Estimates from a network trained on simulations for possibly hypothetical materials (not calculations).

ML-r2SCAN run on FeRhPt3B3 (Pmmm) finished: (ρλ)_max (worst transport axis) = 30.1 ×10⁻¹⁶ Ω m²
ML-r2SCAN shifted to the HSE06 gap run on Ca3CdSi2O8 (P-3m1) finished: long-wavelength limit of the optical refractive index n_∞ = 1.74